# ML estimates for possibly hypothetical materials (not simulated directly)

## Sn₉Ca₂Sr in R3̄m, no. 166
ML-r2SCAN meta-GGA results
interband ε_2 at 1.5 eV: 37

## Ti4Co9Al3 in C2221
ML-r2SCAN meta-GGA results
interband ε_2 at 1.5 eV: 24

## Al₂₀Nb₂Pr in P1, no. 1
ML-r2SCAN meta-GGA results
interband ε_2 at 1.5 eV: 49

## Y₆As₃CsSe₂ in C2/m, no. 12
ML-r²SCAN+rVV10 results
interband ε_2 at 1.5 eV: 5.3